Estimated by a model fitted to DFT

{"formula": "film of Cu₂CdGeTe₄(001) on PbS(100)", "xc": "ML-predicted r2SCAN+rVV10", "work of separation W_sep [J m-2]": 0.54}
{"formula": "film of Ge₂As₂Te₅(0001) on InN(0001)A", "xc": "ML-predicted r2SCAN+rVV10", "work of separation W_sep [J m-2]": 1.08}
{"formula": "film of TiSi₂(010) [Cmcm] on Mo₃Te₄(101̄1)", "xc": "ML-predicted r2SCAN+rVV10", "work of separation W_sep [J m-2]": 1.7}
{"formula": "film of cubic GaN(100) on ZrS₂(0001)", "xc": "ML-predicted r2SCAN+rVV10", "work of separation W_sep [J m-2]": 1.26}